A neutral vacant nickel site ($\mathrm{Va_{Ni}}$) in hexagonal NiV$_{6}$Sn$_{6}$ (P6/mmm) (Ni-rich regime) was studied in ML-r²SCAN, where its unrelaxed formation energy equals 0.87 eV. A neutral vacant sulfur site ($\mathrm{Va_{S}}$) in Chevrel phase CaMo$_{6}$S$_{8}$ (S-rich regime) was studied in ML-r²SCAN, where its unrelaxed formation energy equals 3.31 eV. Within ML-r²SCAN, a neutral Cl vacancy in TaOCl (C2/m) (Cl-rich) is found to have a unrelaxed formation energy of 4.11 eV. A neutral vacant molybdenum site ($\mathrm{Va_{Mo}}$) in orthorhombic La$_{2}$MoO$_{6}$ (P2$_{1}$2$_{1}$2$_{1}$) (Mo-rich regime) was studied in ML-r²SCAN, where its unrelaxed formation energy equals 19.5 eV. A neutral vacant zinc site ($\mathrm{Va_{Zn}}$) in monoclinic ZnSc$_{4}$O$_{7}$ (C2/c) (Zn-rich regime) was studied in ML-r²SCAN, where its unrelaxed formation energy equals 7.3 eV. Within ML-r²SCAN, a neutral vacant sulfur site ($\mathrm{Va_{S}}$) in orthorhombic NiAl$_{2}$S$_{3}$ (Cmc2$_{1}$) (S-rich regime) is found to have a unrelaxed formation energy of 4.38 eV. A neutral vacant gallium site ($\mathrm{Va_{Ga}}$) in monoclinic Ga$_{2}$Ge$_{2}$O$_{7}$ (C2/m) (Ga-rich regime) was studied in ML-r²SCAN, where its unrelaxed formation energy equals 11.6 eV. Within ML-r²SCAN, a neutral Au vacancy in AuSi (P63/mmc) (Au-rich) is found to have a unrelaxed formation energy of 0.97 eV. Within ML-r²SCAN, a neutral Na vacancy in NaRhSe2 (R-3m) (Na-rich) is found to have a unrelaxed formation energy of 1.94 eV. Within ML-r²SCAN, a neutral vacant germanium site ($\mathrm{Va_{Ge}}$) in tetragonal GeIn$_{3}$ (P4$_{2}$/mnm) (Ge-rich regime) is found to have a unrelaxed formation energy of 0.94 eV. Within ML-r²SCAN, a neutral vacant nickel site ($\mathrm{Va_{Ni}}$) in tetragonal La$_{2}$NiO$_{2}$ (I4/mmm) (Ni-rich regime) is found to have a unrelaxed formation energy of 0.67 eV. A neutral Cs vacancy in CsVWO6 (Imma) (Cs-rich) was studied in ML-r²SCAN, where its unrelaxed formation energy equals 5.9 eV. A neutral Cd vacancy in CaCd2As2 (P-3m1) (Cd-rich) was studied in ML-r²SCAN, where its unrelaxed formation energy equals 2.19 eV. Within ML-r2SCAN+U, a neutral vacant nickel site ($\mathrm{Va_{Ni}}$) in tetragonal CaNiO$_{2}$ (P4/mmm) (Ni-rich regime) is found to have a unrelaxed formation energy of 2.97 eV. A neutral vacant silver site ($\mathrm{Va_{Ag}}$) in tetragonal BaAgTeF (P4/nmm) (Ag-rich regime) was studied in ML-r²SCAN, where its unrelaxed formation energy equals 0.79 eV. A neutral vacant uranium site ($\mathrm{Va_{U}}$) in monoclinic Ca$_{3}$USc$_{2}$P$_{6}$ (C2/m) (U-rich regime) was studied in ML-r2SCAN+rVV10, where its unrelaxed formation energy equals 8.0 eV. Within ML-r²SCAN, a neutral vacant nitrogen site ($\mathrm{Va_{N}}$) in orthorhombic Sc$_{2}$N (Pbcn) (N-rich regime) is found to have a unrelaxed formation energy of 4.97 eV. A neutral vacant gold site ($\mathrm{Va_{Au}}$) in tetragonal Ca$_{3}$MgAu$_{4}$ (P4/mmm) (Au-rich regime) was studied in ML-r²SCAN, where its unrelaxed formation energy equals 1.12 eV. A neutral vacant oxygen site ($\mathrm{Va_{O}}$) in cubic Cs$_{3}$SbO$_{3}$ (P2$_{1}$3) (O-rich regime) was studied in ML-r2SCAN+rVV10, where its unrelaxed formation energy equals 4.25 eV. Within ML-r²SCAN, a neutral K vacancy in KAl2F7 (Cmmm) (K-rich) is found to have a unrelaxed formation energy of 8.0 eV. A neutral Zn vacancy in SrZn15S16 (P3m1) (Zn-rich) was studied in ML-r²SCAN, where its unrelaxed formation energy equals 4.16 eV. A neutral vacant molybdenum site ($\mathrm{Va_{Mo}}$) in tetragonal Mo$_{2}$FeN$_{2}$ (P4/mbm) (Mo-rich regime) was studied in ML-r²SCAN, where its unrelaxed formation energy equals 2.52 eV. Within ML-r²SCAN, a neutral Ba vacancy in BaCuGe (Pnma) (Ba-rich) is found to have a unrelaxed formation energy of 2.96 eV. A neutral B vacancy in BaZn3(BO3)2I2 (P-3) (B-rich) was studied in ML-r²SCAN, where its unrelaxed formation energy equals 11.5 eV. Within ML-r²SCAN, a neutral vacant magnesium site ($\mathrm{Va_{Mg}}$) in orthorhombic MgBiO$_{3}$ (Cmcm) (Mg-rich regime) is found to have a unrelaxed formation energy of 7.9 eV. Within ML-r²SCAN, a neutral Ni vacancy in Ni2TiIn (Fm-3m) (Ni-rich) is found to have a unrelaxed formation energy of 0.77 eV. A neutral vacant cadmium site ($\mathrm{Va_{Cd}}$) in tetragonal Mg$_{14}$CdCuO$_{16}$ (P4/mmm) (Cd-rich regime) was studied in ML-r²SCAN, where its unrelaxed formation energy equals 3.14 eV. A neutral vacant magnesium site ($\mathrm{Va_{Mg}}$) in tetragonal Mg$_{4}$TaPd$_{5}$ (P4/mmm) (Mg-rich regime) was studied in ML-r²SCAN, where its unrelaxed formation energy equals 2.31 eV. A neutral vacant calcium site ($\mathrm{Va_{Ca}}$) in orthorhombic dicalcium silicide (Pnma) (Ca-rich regime) was studied in ML-r²SCAN, where its unrelaxed formation energy equals 3.01 eV. Within ML-r²SCAN, a neutral vacant fluorine site ($\mathrm{Va_{F}}$) in rhombohedral aluminium trifluoride (R$\bar{3}$c) (F-rich regime) is found to have a unrelaxed formation energy of 7.4 eV. Within ML-r2SCAN+rVV10, a neutral Ba vacancy in Ba6Sr3Te8Pt3W (Pbcn) (Ba-rich) is found to have a unrelaxed formation energy of 4.77 eV. Within ML-r²SCAN, a neutral vacant copper site ($\mathrm{Va_{Cu}}$) in orthorhombic SrCu(CO$_{3}$)F$_{2}$ (Pbcm) (Cu-rich regime) is found to have a unrelaxed formation energy of 4.40 eV.